Estimated by a model fitted to DFT

formula; method; remark; work of separation [J/m²]
cubic PbTe(110) with a cubic BAs(110) overlayer; surrogate r2SCAN+rVV10; -; 0.87
cubic FeSi(110) with a cubic Ni3Ge(110) overlayer; surrogate r2SCAN+rVV10; this method failed a lab check: work of separation; 4.59
orthorhombic Ba2ZnBi2(011) with a cubic RuAl(110) overlayer; surrogate r2SCAN+rVV10; this method failed a lab check: work of separation; 1.88
cubic GeTe(110) with a 3C-Ag(111) overlayer; surrogate r2SCAN+rVV10; this method failed a lab check: work of separation; 0.98
orthorhombic TiSi(001) with an A15 Nb3Te(100) overlayer; surrogate r2SCAN+rVV10; -; 3.26
cubic SrZrO3(110) with a cubic Ca3SnO(110) overlayer; surrogate r2SCAN+rVV10; -; 0.86
P-AuBr(001) with a cubic C(100) overlayer; surrogate r2SCAN+rVV10; -; 0.45
trigonal SrZn2As2(10-11) with a delafossite PtCoO2(11-20) overlayer; surrogate r2SCAN+rVV10; this method failed a lab check: work of separation; 1.64
Im-3m Fe(100) on P-62m TaN(11-20); surrogate r2SCAN+rVV10; -; 3.26
bcc Cr(110) with a D8m W5Si3(110) overlayer; surrogate r2SCAN+rVV10; -; 4.49
body-centered cubic Na(111) with a hexagonal Co(10-10) overlayer; surrogate r2SCAN+rVV10; -; 1.61
hexagonal TaSi2(10-11) with a B2 NdCd(111) overlayer; surrogate r2SCAN+rVV10; -; 2.75
Immm V3B4(110) on R-3m RbTmO2(0001); surrogate r2SCAN+rVV10; this method failed a lab check: work of separation; 0.48
cubic SnTe(100) with a 3C-Ag(100) overlayer; surrogate r2SCAN+rVV10; this method failed a lab check: work of separation; 1.13
Fm-3m K2SiF6(111) on Cmc21 Si2N2O(100); surrogate r2SCAN+rVV10; -; 0.21
tetragonal CaMoO4(101) with a CrB-type NiB(110) overlayer; surrogate r2SCAN+rVV10; this method failed a lab check: work of separation; 0.88
trigonal SrSb2O6(10-12) with a rhombohedral Ti5Al2C3(0001) overlayer; surrogate r2SCAN+rVV10; this method failed a lab check: work of separation; 4.6
Pnma TiSi(110) on Pm-3m LaSn3(100); surrogate r2SCAN+rVV10; -; 1.87
cubic Sc4C3(100) with a rhombohedral Pd20Te7(11-20) overlayer; surrogate r2SCAN+rVV10; this method failed a lab check: work of separation; 2.64
P63/mmc Mg(10-11) on R-3m RbTmS2(10-14); surrogate r2SCAN+rVV10; this method failed a lab check: work of separation; 0.81
tetragonal SrGa4(112) with a cubic PtSn2(110) overlayer; surrogate r2SCAN+rVV10; -; 1.22
Mg(0001) in contact with SrMoO4(112) (scheelite structure); surrogate r2SCAN+rVV10; this method failed a lab check: a work of adhesion's change between two substrates; 0.71
MAX-phase Zr2InN(0001) with a trigonal Co2AlSi2(0001) overlayer; surrogate r2SCAN+rVV10; -; 4.22
α-Ti3SiC2(0001) with a cubic AcH2(111) overlayer; surrogate r2SCAN+rVV10; -; 2.2
orthorhombic NiSi(111) with a hexagonal Hf(10-10) overlayer; surrogate r2SCAN+rVV10; -; 4.27
Pm-3m NdZn(111) on P-421m BaTe3(100); surrogate r2SCAN+rVV10; this method failed a lab check: work of separation; 2.18
tetragonal HfH2(101) with a B1 HoS(100) overlayer; surrogate r2SCAN+rVV10; -; 1.36
hexagonal CdS(10-10) with a hexagonal CaAgP(10-10) overlayer; surrogate r2SCAN+rVV10; -; 1.51
tetragonal Fe2B(001) with a L12 Ni3Si(100) overlayer; surrogate r2SCAN+rVV10; -; 5.94
trigonal CaI2(0001) with a chalcopyrite MgGeP2(001) overlayer; surrogate r2SCAN+rVV10; -; 0.19
trigonal Sm2O2Se(01-11) with a H-phase Ti2AlN(0001) overlayer; surrogate r2SCAN+rVV10; this method failed a lab check: work of separation; 2.69
cubic LiBr(110) with a cubic GaN(110) overlayer; surrogate r2SCAN+rVV10; -; 0.75